Surrogate-model predictions

estimated r2SCAN+rVV10 gives Fm-3m Pd(111) on Fm-3m LiF(100) (remark: this method failed a lab check: work of separation) an ideal work of separation of 0.45 J/m2.
estimated r2SCAN+rVV10 predicts that the Tl(0001)/tugarinovite-structured WO2(100) interface (remark: this method has passed no lab check, and failed one on pairs that react) has an ideal work of separation of 0.8 J/m2.
estimated r2SCAN+rVV10 gives I-4 ZnGa2Te4(100) on I-42d CdSnAs2(100) an ideal work of separation of 1.14 J/m2.
estimated r2SCAN+rVV10 gives the Cu2CdSnTe4(001)/cubic GaN(100) interface an ideal work of separation of 2.25 J/m2.
estimated r2SCAN+rVV10 gives the ZrRh3(100)/LiOH(001) interface (remark: this method failed a lab check: work of separation) an ideal work of separation of 0.7 J/m2.
estimated r2SCAN+rVV10 gives the FeAl3Si2(001)/NbSe2(0001) interface an ideal work of separation of 1.48 J/m2.
estimated r2SCAN+rVV10 predicts that Fm-3m Cs2GeF6(111) on Pnnm PtO2(100) has an ideal work of separation of 0.27 J/m2.
estimated r2SCAN+rVV10 predicts that the Pd4S(001)/Co2AlSi2(01-11) interface has an ideal work of separation of 3.79 J/m2.
estimated r2SCAN+rVV10 predicts that the Au(100)/BAs(100) interface (remark: this method failed a lab check: work of separation) has an ideal work of separation of 2 J/m2.
estimated r2SCAN+rVV10 predicts that the ZrRu(110)/Cu3Al(100) interface has an ideal work of separation of 3.77 J/m2.
estimated r2SCAN+rVV10 gives the Ca4Bi2O(001)/NaCl(110) interface an ideal work of separation of 0.43 J/m2.
estimated r2SCAN+rVV10 predicts that the NbRh3(100)/BaMoO4(001) interface (remark: this method failed a lab check: work of separation) has an ideal work of separation of 1.8 J/m2.